Estimates, from a fitted model

Columns: ML-estimated band gap energy [eV]; ML-estimated static dielectric constant; ML-estimated enthalpy of formation from the elements [eV per atom]; ML-estimated bulk modulus [GPa]
Al0.05Ga0.95Sb, 0.78 16 -0.22 56
Ti0.05Sb0.95SeBr, 1.68 54 -0.46 21.6
Rb2BaGeO4, 4.86 10 -2.3 51
Bi2NaSbTe5, 0.24 120 -0.32 34.2
Sr3B1.64As0.36S6, 2.96 10 -1.6 38.4
CoCuCa2O6, 0.94 18 -1.9 122
NbAg6.4Tl0.6S6, 1.61 17 -0.37 41.5
PBiSe3 (space group P21/c), 1.15 25 -0.22 32.0
CuAl2B2O7, 3.44 7.0 -2.7 157
Sr8.007Ge1.8387Sn0.2043Bi7.949Se24, 0.72 53 -1.1 40.7
CdGdCsS3, 3.51 12 -1.7 30.5
In0.33Ga0.67P, 2.13 12 -0.47 81
ordered Ga0.125In0.875As, 0.49 15 -0.30 60
KSc0.4Y0.6S2, 3.54 12 -2.1 49.4
As1.6CdNa0.2P0.4, 1.04 18 -0.16 45.8
LaAs0.6P0.4O4, 5.90 13 -3.0 131
NbMn2Cs3O6, 2.84 13 -2.3 55
Ba0.6Zn2.4SiO5, 4.29 10 -2.5 101
CdYbRbO3, 3.67 15 -2.4 87
CuAl0.09In0.91Te2, 1.06 12 -0.34 43.6
Ti0.9Ge0.1O2 (space group Pbca), 3.31 51 -3.1 192
H4Pb3N4Br4O4, 3.32 12 -0.60 23.2
Ga0.99B0.01RuVO6, 1.44 14 -1.9 126
K2SnF0.8Cl5.2, 4.16 7.7 -1.8 14.3
Si2Ge2.2Ti0.8P6O25, 4.31 6.5 -2.5 49.3
CuLaCaS3, 2.44 15 -1.9 60
ZnCs2GeO4, 4.78 9 -2.0 53
Ba0.42Sr0.58F2, 10.42 7.2 -4.2 61
InO, 1.75 11 -1.6 93
AlHg2CuS4, 1.36 15 -0.59 68
magnesium tetrachloroaluminate, 7.16 4.3 -1.9 12.8
WCa2SeO7, 4.20 10 -2.5 65